Output of a DFT surrogate for real and hypothetical materials:

Crystal  Space group  Method  A<sub>U</sub>
PdNi<sub>2</sub>Mg<sub>3</sub>  No. 65  ML-r²SCAN  3.0